Predictions of a model fitted to DFT for possibly hypothetical materials (not calculations)

When MgFeO(VO4) (Pnma) is calculated with ML-r2SCAN+U, the Ranganathan–Ostoja-Starzewski anisotropy index is 0.4.

When Ca2PdPtZn4 (Amm2) is calculated with ML-r²SCAN, the Ranganathan–Ostoja-Starzewski anisotropy index is 1.2.

When Ca5Ni4 (C2/m) is calculated with ML-r²SCAN, the Ranganathan–Ostoja-Starzewski anisotropy index is 0.8.

When Y3Ga4Ag (P4/mmm) is calculated with ML-r²SCAN, the Ranganathan–Ostoja-Starzewski anisotropy index is 0.5.